Estimates for ideal, clean interfaces

[estimated r2SCAN+rVV10] film of cubic BAs (110) on orthorhombic TlI (010): work of separation per unit area = 0.33 J/m^2
[estimated r2SCAN+rVV10] Pm-3m ZrIr3(100) on Fm-3m Al(100): work of separation per unit area = 6.71 J/m^2
[estimated r2SCAN+rVV10] Pm-3n W(100) on R-3m AgScO2(01-12) (remark: this method failed a lab check: work of separation): work of separation per unit area = 2.53 J/m^2
[estimated r2SCAN+rVV10] film of tetragonal CuAl2 (110) on rhombohedral RbHoSe2 (0001) (remark: this method failed a lab check: work of separation): work of separation per unit area = 0.28 J/m^2